Compound, Space group, Case, Method, Remark, Result
Ca₂Cu(AsO₄)₂, C2/m, -, ML-r²SCAN+U, -, rigidity modulus 27.3 GPa
Pd₂Pt₃Ag, P4/mmm, (0 0 1) facet, ML-DFT-r2SCAN, -, surface energy per unit area 1.44 J m-2
Ti₅B₂Sb, I4/mcm, (1 1 1) facet, ML-DFT-r2SCAN, -, E_vac − EF 3.71 eV
P₂S₇, P2₁/c, point defect F(S), ML-DD-RSH-CAM, further charges may be stable, (0/-1) thermodynamic transition level above the valence band edge 2.16 eV
Al (111) on top of InSb (110), -, -, ML-r²SCAN+rVV10 with HSE06 band edges, this method failed a lab check, n-type barrier height -0.20 eV
Nb, Im-3m, dilute Al solute, ML-DFT-r2SCAN, -, enthalpy of dissolution of the solute from its elemental form -0.75 eV
CuS/AlGaN₂ (000-1) interface, -, -, ML-DFT-r2SCAN, -, areal energy density of the interface 1.67 J m-2
amorphous Hf₂₂.₄In₁₃.₁O₆₄.₅, -, -, ML-r²SCAN+rVV10, a learned potential made the glass, formation energy -3.06 eV/atom
CuH₁₄C₈S₃N₄O₃, P2₁, -, "ML-r²SCAN+rVV10, without spin-orbit coupling, over all directions", -, effective mass of electrons 22.0 mₑ
crystalline NiTi on a-ZrO₂, -, -, ML-DFT-r2SCAN, a learned potential made the glass, unrelaxed interfacial separation energy per unit area 4.25 J m-2
ScTe₃As₃Se₈, Pmmn, -, ML-DFT-r2SCAN, -, rigidity modulus 10.3 GPa
amorphous Ni74Al26 oxynitride with 14% N, -, -, ML-r²SCAN with HSE06's shift, a learned potential made the glass; this method failed a lab check, predicted Tauc band gap 3.67 eV
Zr3Pt3As4, I-43d, Be on As's site, ML-r²SCAN with HSE06 band edges, further charges may be stable, (+1/0) thermodynamic transition level above the valence band edge 0.31 eV
bilayer SrCdAsCl, -, -, ML-r²SCAN+rVV10, this method failed a lab check, work of separation W_sep 0.311 J m-2
R-3c IrF3(01-12) on Fm-3m MgS(100), -, -, ML-r²SCAN+rVV10, this method failed a lab check, W_sep 1.55 J m-2
Mo₃Si/6H-SiC (0001) interface, -, -, ML-DFT-r2SCAN, -, areal energy density of the interface 2.26 J m-2
BaLaGd2Cu2NbO10, P-1, -, "ML-HSE06, on the structure from r²SCAN+U", -, optical dielectric constant 4.69
1L antimonene/Zr (10-10) interface, -, -, ML-r²SCAN+rVV10, -, unrelaxed separation energy per unit area 5.14 J m-2
amorphous P62Sb38 oxide, -, -, ML-r²SCAN+rVV10, a learned potential made the glass, material density 3.87 g/cm^3
CoAl (110) in contact with lithiophosphate-type Li₃PO₄ (110), -, -, ML-r²SCAN+rVV10 with HSE06 band edges, -, n-type barrier height 4.60 eV
P63/mmc Ta2GaC(0001) on Pnma GdAlO3(001), -, -, ML-r²SCAN+rVV10, this method failed a lab check, W_sep 2.38 J m-2
Zn₄TlGaO₇, P6₃/mmc, -, ML-DFT-r2SCAN, -, mean linear CTE at 300 K 5.1 ppm/K
RhSi (111) on top of Li₂CeN₂ (0001), -, -, ML-r²SCAN+rVV10 with HSE06 band edges, this method failed a lab check, n-type barrier height 0.97 eV
Cr₂AgAu₉, P4/mmm, "gold–silver anti-site defect pair, charge: 0", ML-DFT-r2SCAN, -, swap energy ΔE_swap for two nearby atoms -0.06 eV
1L WSSe (Se side down)/Mo (110) interface, -, -, ML-r²SCAN+rVV10 with HSE06 band edges, this method failed a lab check, n-type barrier height 0.89 eV
Cs6Y2ZnCd3Te10, Pc, at 300 K, ML-DFT-r2SCAN, -, kL (no isotope scattering) 0.33 W/m·K
PO₂, P-3m1, -, ML-DFT-r2SCAN, -, predicted VBM–CBM gap 4.52 eV
amorphous SiO₂/HfO₂ gate stack with 50% Dy–50% Ra oxide dipole layer, -, -, ML-DFT-r2SCAN, a learned potential made the glass; this method failed a lab check; the HfO2 is largely crystalline, gate threshold voltage shift -0.767 V
amorphous SiO₂/HfO₂ gate stack with 75% Bi–25% Ba oxide dipole layer, -, -, ML-DFT-r2SCAN, a learned potential made the glass; this method failed a lab check; the HfO2 is largely crystalline, gate threshold voltage shift -0.994 V
Zn₃N, P6₃22, -, ML-DFT-r2SCAN, without LO-TO splitting, top zone-centre optical mode 564 cm-1
La₃ZnGa₃Pd₁₂Au₈, P-31m, -, ML-DFT-r2SCAN, -, ΔHf -0.60 eV/atom
BaDy₂PdO₅, P4/mbm, -, ML-DFT-r2SCAN, without LO-TO splitting, top zone-centre optical mode 711 cm-1